The ML-estimated electron affinity of LiGe1.8Sn0.2N3 takes the value 3.08 eV.

OK so TeO has an ML-estimated electron affinity EA of 4.41 electron volts.